# A fitted model's guesses for known or invented materials (not first-principles results)

* HfO₂–crystalline HfAlN₂ interface, with 7 interfacial O atoms per nm²: ML-r2SCAN meta-GGA (remark: a learned potential made the glass; this method failed a lab check) effective work function 4.34 eV
* SiO₂–HfOs interface: ML-r2SCAN meta-GGA (remark: a learned potential made the glass; this method failed a lab check) effective work function 3.77 eV
* SiO₂–Hf₃Ir interface: ML-r2SCAN meta-GGA (remark: a learned potential made the glass; this method failed a lab check) effective work function 3.64 eV
* crystalline Ti3Sb on amorphous ZrO2 with 2 O/nm² between them: ML-r2SCAN meta-GGA (remark: a learned potential made the glass; this method failed a lab check) effective work function 3.59 eV
* HfSiO₄–AlTa interface, with 4.5 interfacial O atoms per nm²: ML-r2SCAN meta-GGA (remark: a learned potential made the glass; this method failed a lab check) effective work function 4.13 eV
* HfO₂–V₃Hf interface, with 2 interfacial O atoms per nm²: ML-r2SCAN meta-GGA (remark: a learned potential made the glass; this method failed a lab check) effective work function 3.62 eV
* InRe on amorphous HfSiO4: ML-r2SCAN meta-GGA (remark: a learned potential made the glass; this method failed a lab check) effective work function 4.26 eV
* Pd3Co on amorphous ZrO2: ML-r2SCAN meta-GGA (remark: a learned potential made the glass; this method failed a lab check) effective work function 4.80 eV